RbMoS2O8 (space group P-3, trigonal); ML-r²SCAN+U; CBM effective mass 10.3 mₑ
amorphous P0.8Nb0.2O1.52N0.65 on a 1L MoS2 substrate; ML-r²SCAN with hybrid band edges (remark: a learned potential made the glass; this method failed a lab check); conduction band discontinuity (barrier for electrons) 1.32 eV